A fitted model's guesses for possibly hypothetical materials

ML-r2SCAN+rVV10 predicts that Ba4SiI3 in No. 13 has a formation energy with spin-orbit coupling of -1.42 eV/atom.
ML-DFT (r2SCAN) gives SrSn4 in Cmcm an elastic constant (C12) of 31 GPa.
ML-DFT (r2SCAN) gives Rh3Mg4 in R-3 a plasmonic quality −ε1/ε2 at 633 nm of 0.37.
ML-r2SCAN+rVV10 gives the sodium zinc terbium bromide NaZnTbBr6 in No. 163 a density of 4.55 g/cm³.
ML-DFT (r2SCAN) predicts that Sc3Ti3C4S2 in No. 189 has a resistivity times mean free path of 29.3 ×10⁻¹⁶ Ω m².
ML-r2SCAN+rVV10 shifted to the HSE06 gap predicts that ruthenium disulfide in No. 61 has an efficiency of an ideal solar cell 0.5 μm thick by direct absorption of 13.6 %.
ML-DFT (r2SCAN) gives Al3Au8 in C2/m a resistivity times mean free path of 13.7 ×10⁻¹⁶ Ω m².
ML-DFT (r2SCAN) predicts that the La-Al-W compound LaAlW in No. 74 has a reflectance (450 nm) of 55.6 %.
ML-DFT (r2SCAN) predicts that the Ta-Nb-Zn compound Ta2Nb3Zn2 in No. 12 has a states at the Fermi level of 0.82 per eV per atom.
ML-r2SCAN+rVV10 with HSE06 band edges gives a fluorine substitutional on tellurium in Sc2TeSe2 in No. 71 (in the growth that favours it most) (remark: further charges may be stable) a formation energy with Fermi level at valence band top (charge 0) of 1.74 eV.
ML-DFT (r2SCAN) gives itsiite (Ba2CaSi4B2O14) a distance to the next valence band of 0.003 eV.
ML-DFT (r2SCAN) gives the Ca-Zn-In compound Ca2Zn15In2 in No. 166 a reflectance (550 nm) of 73.6 %.
ML-r2SCAN+rVV10 with HSE06 band edges predicts that a magnesium substitutional on indium in indium aluminum arsenide InAl2As3 in No. 9 (in the growth that favours it most) (remark: further charges may be stable) has a formation energy with Fermi level at valence band top (charge -1) of 1.21 eV.
ML-DFT (r2SCAN) gives the Mn-Pt-Zn compound Mn2Pt9Zn in No. 123 a Debye temperature of 297 K.
ML-r2SCAN+SOC gives Ta7VPb2N3O19 in No. 21 a valence spin splitting of 0.20 meV.
ML-r2SCAN+rVV10 gives I4/mcm Ta2B(001) on P-3m1 Ge2Sb2Te5(0001) an interface dipole of 0.73 eV.